Estimated by a model fitted to DFT

| Compound | Space group | System | Theory | Remark | Result |
|---|---|---|---|---|---|
| zinc-blende ZnTe | - | C(i) [-1] | estimated HSE06 | - | migration barrier 0.77 eV |
| sapphire (Al2O3) | - | I in place of one O atom beside substitutional Cl on the O sublattice | estimated HSE06 | - | binding energy (Fermi level at the conduction band's bottom) 0.79 eV |
| bulk 2H-MoS2 | - | first-neighbour pair formed by one Cl atom in place of a host S atom and Mg substituting for Mo | ML-predicted HSE06 | - | binding energy (positive if they attract) (Cl_S(+1) + Mg_Mo(-2) → Cl_S–Mg_Mo(-1)) 1.69 eV |
| wurtzite GaN | - | nearest-neighbor pair of interstitial Na and a C_N substitution | ML-HSE06 | - | binding energy (positive if they attract) (between neutral defects) 3.06 eV |
| WSe2 | - | 0 state of interstitially diffusing Ru, bulk 2H | ML-r2SCAN | - | migration barrier 1.21 eV |
| 4H-SiC | - | Sn on the Si site next to a V_Si vacancy | ML-predicted HSE06 | - | pair binding energy (Sn_Si(0) + v_Si(0) + h⁺ → Sn_Si–v_Si(+1)) 0.19 eV |
| cubic BN | - | substitutional Cu on the B site in the first coordination shell of an empty B lattice site | ML-estimated HSE06 | shallow levels aren't counted | position of the -4/-5 level above the VBM 4.73 eV |
| Y3Al5O12 | Ia-3d | Ni_int in the +1 charge state, garnet | ML-estimated HSE06 | - | migration energy 0.49 eV |